Properties predicted by machine learning for possibly hypothetical materials (not first-principles results):

Crystal  Space group  Case  Theory  Remark  Result
BiIn$_2$AlSe$_6$  C2/c, No. 15  -  ML-DFT (r2SCAN)  -  average LTC at 300 K excluding isotope scattering, from r2SCAN Boltzmann transport calculations 0.56 W m⁻¹ K⁻¹
GeSbSe$_4$(010) surface  Cm, No. 8  from the bulk band edges  ML-r2SCAN+rVV10  -  ionisation energy 5.54 eV
Mn$_2$Rh$_3$Y  Cmmm, No. 65  -  ML-DFT (r2SCAN)  -  estimated band gap E$_g$ 0.00 eV
silica(101) (α-cristobalite structure) with a titanium(0001) overlayer  -  -  ML-r2SCAN+rVV10 with HSE06 band edges  -  electron Schottky barrier 2.98 eV
LaGa$_{0.75}$Sc$_{0.25}$O$_3$/PbSn$_{0.25}$Ti$_{0.75}$O$_3$ heterojunction (substrate: AgTaO$_3$(001))  -  -  an ML model of a dielectric-dependent hybrid with spin–orbit coupling  this method failed a lab check  CBM of PbSn$_{0.25}$Ti$_{0.75}$O$_3$ relative to LaGa$_{0.75}$Sc$_{0.25}$O$_3$ -2.90 eV
V2O5  P1  -  ML-DFT (r2SCAN)  -  G 30.7 GPa
Sr$_3$Cl$_2$F$_4$  Amm2, No. 38  -  ML-r2SCAN and r2SCAN+rVV10  -  high-frequency dielectric constant ε$_∞$ 2.57
amorphous SiO2/HfO2 with an oxide layer of 75% Lu and 25% Eu  -  -  ML-DFT (r2SCAN)  a learned potential made the glass; this method failed a lab check; the HfO2 is largely crystalline  ΔV$_{th}$ -0.302 V